entry: EuMg₂As₂ | ML-estimated thermal conductivity | 3.07 W/(m K)

entry: Ba₅V₂Ge₂O₁₄ | ML-estimated thermal conductivity | 1.98 W/(m K)

entry: Mn₃Pd₂As₄O₁₄ | ML-estimated thermal conductivity | 4.44 W/(m K)

entry: YGdYbLuSi₄O₁₄ | ML-estimated thermal conductivity | 3.59 W/(m K)

entry: TcH₄SbS₄ (I4₁/a) | ML-estimated thermal conductivity | 1.01 W/(m K)